Si2 Sn1 Te6 [C2/c, monoclinic] by ML-DFT (r2SCAN) => predicted band gap with SOC 0.37 eV
Ag1 Ba1 Cl3 [C2/m, monoclinic] by ML-hybrid DFT (HSE06) => predicted band gap with SOC 4.49 eV
K5Ca2Cd2GeSb5 [P-1] by ML-r2SCAN+rVV10 => predicted band gap with SOC 0.99 eV
As1 Bi1 Cr1 I3 [P3, trigonal] by ML-hybrid DFT (HSE06) => predicted band gap with SOC 0.90 eV
TlVCuAg4Se4S [Imm2] by ML-DFT (r2SCAN) => predicted band gap with SOC 0.09 eV
Fe3 Nb3 Ni2 [Pmmm, orthorhombic] by ML-DFT (r2SCAN) => predicted band gap with SOC 0.00 eV
Al8 Si1 [I4/mmm, tetragonal] by ML-DFT (r2SCAN) => predicted band gap with SOC 0.00 eV
CsTlO2 [R-3m] by ML-DFT (r2SCAN) => predicted band gap with SOC 1.26 eV